Calculated results with some random noise added

approximate HSE06 gives zirconium at a hafnium site beside an Y_Hf substitution in monoclinic HfO2 in P21/c a transition level above valence band (0/-1) of 0.56 eV.